According to ML-r²SCAN+rVV10 shifted to the HSE06 gap, orthorhombic Na2AgP (Cmcm) has a refractive index for 589 nm light polarised parallel to the c-axis of 3.74.
According to ML-r²SCAN+rVV10 with HSE06 band edges, Pnma SrH2(100) on R-3c Cr2O3(01-12) has a barrier height for electrons going from Cr2O3 to SrH2 of 0.08 eV.
According to ML-r²SCAN+U, monoclinic Y2MnPtO6 (P21/c) has a first-order pressure coefficient of the electronic gap of -2 meV/GPa.
At the ML-hybrid DFT (HSE06) level, CsPbO2 (P-1) shows an estimated minimum vertical gap between the valence and conduction bands of 2.94 eV.
At the ML-DFT (r2SCAN) level, monoclinic TaPt8Zn2 (C2/m) shows an ε″ (interband, 0.75 eV) of 60.
At the ML-DFT (r2SCAN) level, rhombohedral Na4WPu3S8 (R-3m) shows a net spin moment of 1.038 μ_B/atom.
According to ML-DD-r²SCANH with spin-orbit coupling, BaSi2GeS6 (I212121) has an offset of the lowest direct gap above the band gap computed with DD-r²SCANH of 0.097 eV.
According to ML-r²SCAN+U, monoclinic Ag3MnFeO6 (C2) has a Curie–Weiss temperature of 9 K.
At the ML-DFT (r2SCAN) level, Sc4IrGa3 (P4/mmm) shows an ε″ (interband, 5 eV) of 10.1.
At the ML-DFT (r2SCAN) level, the (100) surface of In2AlP3 (I-4m2) shows a direction-averaged surface stress (tensile positive) of 0.50 N/m.
At the ML-DFT (r2SCAN) level, orthorhombic Cr2Ru4Ga3 (Cmce) shows a lowest of the three principal unscreened plasma energies of 1.87 eV.
At the ML-r²SCAN+rVV10 level, triclinic Sc4Ge3P2S14 (P-1) shows an atomisation energy per atom including spin-orbit effects of 4.47 eV per atom.
According to ML-r²SCAN+rVV10 with HSE06 band edges, a MnIr(110)/LaBO3(011) Schottky contact (remark: this method failed a lab check) has a barrier height ΦBp of 3.67 eV.
At the ML-DFT (r2SCAN) level, tetragonal LaCoGe (P4/nmm) shows a Debye temperature from the mean phonon frequency of 280 K.
According to ML-r²SCAN with HSE06 band edges, Cl_O in monoclinic Ge(TeO3)2 (P21/c) (remark: further charges may be stable) has an E_CBM - E(0/+) of 2.24 eV.
According to ML-DFT (r2SCAN), orthorhombic Rb2C2S5 (Pnma) has a S-wave velocity VS of 1.57 km s⁻¹.
At the ML-DFT (r2SCAN) level, hexagonal ZrNi4B (P6/mmm) shows a ρ0λ along the best axis of 8.6 ×10⁻¹⁶ Ω m².
At the ML-DFT (r2SCAN) level, tetragonal La2CuAu2 (P4/mbm) shows a mean interband ε″ (800–2500 nm) of 38.3.
According to ML-r²SCAN+rVV10, orthorhombic TlYbI3 (Pnma) has an E(VB) − E(VB−1) of 0.000 eV.
According to ML-r²SCAN+rVV10, amorphous Al76Fe24 oxynitride with 40% N (remark: a learned potential made the glass) has a mean number of nearest neighbours around a cation of 4.34.
At the ML-DFT (r2SCAN) level, triclinic ScNi2Sn2Rh2Se4 (P-1) shows a ratio of absorption cross-section to particle volume for a small sphere suspended in water at wavelengths of 400 to 700 nm of 13.0 μm²/μm³.
According to ML-r²SCAN+U, Mg7Fe2O9 (Fm-3m) has a magnetic energy difference ΔE = E_other − EFM (lowest-energy other order) of -20 meV per magnetic atom.
According to ML-r²SCAN+rVV10 shifted to the HSE06 gap, Zr14H24Cu2O18 (P4mm) has a photon energy hν at the 1 per micron onset of direct absorption of 3.06 eV.
At the ML-DFT (r2SCAN) level, Zn2Ti3O8 (P-1) shows an electron effective mass mn* (density of states) of 4.4 m_e.